Surrogate-model predictions

Calculations on the In-Ge pair (In_Zn–Ge_In) in InGaZnO4 (indium gallium zinc oxide) (P2/m) (ordered alloy structure) with surrogate HSE06 yield a binding energy (positive if they attract) (Fermi level at the valence band's top) of -0.26 eV.
With estimated HSE06, we obtain for the Sn-Si pair (Sn_Al–Si_Al) in α-aluminum(III) oxide (remark: shallow levels aren't counted) a transition level above valence band (+2/0) of 5.28 eV.
Calculations on the Mn-As pair (Mn_i–As_i) in cubic aluminium arsenide with ML-estimated HSE06 yield a binding energy (positive if they attract) (between neutral defects) of 1.77 eV.
With surrogate HSE06, we obtain for the O-Ni pair (O_i–Ni_i) in CaF2 (calcium difluoride) (Fm-3m) (remark: shallow levels aren't counted) a transition level above valence band (+2/+1) of 2.92 eV.